Properties predicted by machine learning for known or invented materials (not first-principles results):

We ran ML-r²SCAN on (Ag,Nd)Ox-inserted amorphous SiO2/HfO2 (inserted cations: 50% Ag, 50% Nd) (remark: a learned potential made the glass; this method failed a lab check; the HfO2 is largely crystalline) and found that its shift in threshold voltage is -0.855 V.
When (La,W)Ox-inserted amorphous SiO2/HfO2 (inserted cations: 75% La, 25% W) is calculated with ML-r²SCAN (remark: a learned potential made the glass; this method failed a lab check; the HfO2 is largely crystalline), the shift in threshold voltage is -0.503 V.
We ran ML-r²SCAN on (W,Y)Ox-inserted amorphous SiO2/HfO2 (inserted cations: 50% W, 50% Y) (remark: a learned potential made the glass; this method failed a lab check; the HfO2 is largely crystalline) and found that its shift in threshold voltage is -0.237 V.
When the a-SiO2/thulium oxide/a-HfO2 heterostructure is calculated with ML-r²SCAN (remark: a learned potential made the glass; this method failed a lab check; the HfO2 is largely crystalline), the shift in threshold voltage is -0.244 V.
We ran ML-r²SCAN on the a-SiO2/a-HfO2 interface with BeO_x interlayer (Be dose 10.9×10¹⁴ cm⁻²) (remark: a learned potential made the glass; this method failed a lab check; the HfO2 is largely crystalline) and found that its shift in threshold voltage is 0.054 V.
When (Ac,Ca)Ox-inserted amorphous SiO2/HfO2 (inserted cations: 75% Ac, 25% Ca) is calculated with ML-r²SCAN (remark: a learned potential made the glass; this method failed a lab check; the HfO2 is largely crystalline), the shift in threshold voltage is -0.688 V.
When (Sm,Pm)Ox-inserted amorphous SiO2/HfO2 (inserted cations: 50% Sm, 50% Pm) is calculated with ML-r²SCAN (remark: a learned potential made the glass; this method failed a lab check; the HfO2 is largely crystalline), the shift in threshold voltage is -0.532 V.
When (Ac,P)Ox-inserted amorphous SiO2/HfO2 (inserted cations: 50% Ac, 50% P) is calculated with ML-r²SCAN (remark: a learned potential made the glass; this method failed a lab check; the HfO2 is largely crystalline), the shift in threshold voltage is -0.501 V.
When (Ta,In)Ox-inserted amorphous SiO2/HfO2 (inserted cations: 75% Ta, 25% In) is calculated with ML-r²SCAN (remark: a learned potential made the glass; this method failed a lab check; the HfO2 is largely crystalline), the shift in threshold voltage is -0.159 V.
We ran ML-r²SCAN on (Ge,Ga)Ox-inserted amorphous SiO2/HfO2 (inserted cations: 75% Ge, 25% Ga) (remark: a learned potential made the glass; this method failed a lab check; the HfO2 is largely crystalline) and found that its shift in threshold voltage is -0.006 V.
We ran ML-r²SCAN on (Ge,Yb)Ox-inserted amorphous SiO2/HfO2 (inserted cations: 50% Ge, 50% Yb) (remark: a learned potential made the glass; this method failed a lab check; the HfO2 is largely crystalline) and found that its shift in threshold voltage is -0.124 V.
When (B,Ta)Ox-inserted amorphous SiO2/HfO2 (inserted cations: 50% B, 50% Ta) is calculated with ML-r²SCAN (remark: a learned potential made the glass; this method failed a lab check; the HfO2 is largely crystalline), the shift in threshold voltage is -0.218 V.
When (Nb,Eu)Ox-inserted amorphous SiO2/HfO2 (inserted cations: 75% Nb, 25% Eu) is calculated with ML-r²SCAN (remark: a learned potential made the glass; this method failed a lab check; the HfO2 is largely crystalline), the shift in threshold voltage is -0.209 V.
We ran ML-r²SCAN on (Pr,Li)Ox-inserted amorphous SiO2/HfO2 (inserted cations: 75% Pr, 25% Li) (remark: a learned potential made the glass; this method failed a lab check; the HfO2 is largely crystalline) and found that its shift in threshold voltage is -0.718 V.
We ran ML-r²SCAN on (Eu,Sc)Ox-inserted amorphous SiO2/HfO2 (inserted cations: 75% Eu, 25% Sc) (remark: a learned potential made the glass; this method failed a lab check; the HfO2 is largely crystalline) and found that its shift in threshold voltage is -0.346 V.
When amorphous SiO2/HfO2 with an oxide layer of 75% Gd and 25% Ce is calculated with ML-r²SCAN (remark: a learned potential made the glass; this method failed a lab check; the HfO2 is largely crystalline), the shift in threshold voltage is -0.478 V.